These notes report only estimates from a machine-learned model of what the named methods would give, not calculations or measurements. Some random noise has been added.

The table lists the ML-r2SCAN relaxed interfacial work of separation for AgMg(110) in contact with Mg-ended aluminium diboride-type MgB2(0001) across an interface containing 1 ML of B (remark: not checked against measurements) as 1.75 J/m².
Note that the ML-r2SCAN+rVV10 relaxed film-substrate work of separation for Ti5Si3(10-10) (Mn5Si3 structure) coated with In(101), with 2.6 atoms of C per square nanometre at the boundary (remark: this method has passed no lab check, and failed one on pairs that react) is 1.6 J/m2.
Note that the ML-r2SCAN work of separation for W(110) on rock salt-type TiC(110) with H at a coverage of 1 ML between them (remark: not checked against measurements) is about 2.69 J/m².
With ML-r2SCAN, the interfacial work of separation (both surfaces relaxed, impurity retained by the one that binds it more strongly) for the CuAu(101)/Ti-ended aluminium diboride-type TiB2(0001) stack with Cr at a dose of 5.3e14 cm^-2 between the layers (remark: not checked against measurements) is 3.1 J/m².
ML-r2SCAN+rVV10 | the interface between Ag(111) and Ta-ended TaB2(0001) (aluminium diboride structure) containing O at 1.7 atoms per nm² (remark: this method has passed no lab check, and failed one on pairs that react) | relaxed work of separation (cost per unit area of detaching the film, with the impurity on the more favourable face) | 3.0 J/m2
ML-r2SCAN+rVV10 | Au(111) in contact with rock salt-type SrO(001) across an interface containing H at a coverage of 2/3 ML (remark: this method failed a lab check: a work of adhesion's change between two substrates) | work of separation (relaxed, with the impurity staying on whichever surface gives the lower energy) | 1.4 J/m2
In this work, the relaxed separation work for Al(111) on VB(101) (CrB structure) with 0.15 ML of Al between them (remark: this method has passed no lab check, and failed one on pairs that react) at the ML-r2SCAN+rVV10 level is 3.24 J/m².
Checked the ML-r2SCAN+rVV10 interfacial work of separation (both surfaces relaxed, impurity retained by the one that binds it more strongly) for rhombohedral MoB2-type MoB2(10-14) coated with Au(001), with C at 14.3 atoms per nm² at the boundary (remark: this method has passed no lab check, and failed one on pairs that react) and got 0.43 J/m².
With the ML-r2SCAN+rVV10 functional, the relaxed work of separation (cost per unit area of detaching the film, with the impurity on the more favourable face) for the CuPd(110)/La2SiO5(-101) (X1 oxyorthosilicate structure) stack with H at a dose of 1.2e15 cm^-2 between the layers (remark: this method failed a lab check: a work of adhesion's change between two substrates) works out to 0.9 J/m².
For reference, the ML-r2SCAN+rVV10 relaxed separation energy per unit area for the Ce(111)/ZrC(001) (rock salt structure) junction incorporating 8.1e14 atoms/cm² of B (remark: this method has passed no lab check, and failed one on pairs that react) is about 2.8 J/m².
In this work, the separation energy per unit area (after relaxation, impurity kept on the side that minimizes the energy) for the interface between Cu(111) and corundum-type In2O3(0001) containing 7.6e14 H atoms per square centimetre (remark: this method failed a lab check: a work of adhesion's change between two substrates) at the ML-r2SCAN+rVV10 level is 0.9 J/m2.
Going by ML-r2SCAN+rVV10, the work of adhesion (energy per area to part the interface into relaxed surfaces, leaving the impurity where the energy is lower) for Ag(111) on GeO2(101) (rutile structure) with a sheet density of 6.5e14 F atoms per cm² where the two meet (remark: this method failed a lab check: a work of adhesion's change between two substrates) should be 1.9 J/m².
According to ML-r2SCAN+rVV10, the relaxed separation work for Ag(001) on baddeleyite-type ZrO2(-111) with 9.0 atoms/nm² of C where the two meet (remark: this method failed a lab check: a work of adhesion's change between two substrates) equals 0.25 J/m².
In this work, the work of separation (relaxed, with the impurity staying on whichever surface gives the lower energy) for Bi(0001) on ruthenium diboride-type OsB2(110) with 6.0e14 P atoms per square centimetre where the two meet (remark: this method has passed no lab check, and failed one on pairs that react) at the ML-r2SCAN+rVV10 level is about 0.5 J/m2.
The short answer is that the ML-r2SCAN+rVV10 work of separation (relaxed, with the impurity staying on whichever surface gives the lower energy) for Ru(0001) deposited over H at 2/3 monolayer coverage on Sr-ended orthorhombic perovskite-type SrSnO3(010) (remark: this method failed a lab check: a work of adhesion's change between two substrates) is 1.10 J/m².
ML-r2SCAN impurity-modified work of separation for YF3(001) (β-YF3 structure) coated with RuAl(110), with 2.3e14 O atoms per square centimetre at the boundary (remark: not checked against measurements): about 0.7 J/m2.
For a system consisting of the Ag(001)/rutile-type SnO2(110) interface with an amount of H equivalent to 1.09 ML (remark: not checked against measurements), the ML-r2SCAN relaxed separation work is about 0.2 J/m².
For NiAl(110) deposited over Ti at a coverage of 1/4 ML on α-MoB-type WB(112) (remark: this method has passed no lab check, and failed one on pairs that react), the work of separation (relaxed separated slabs minus the joined interface, per unit area, with the impurity on its preferred side) expected from ML-r2SCAN+rVV10 is 2.2 J/m2.
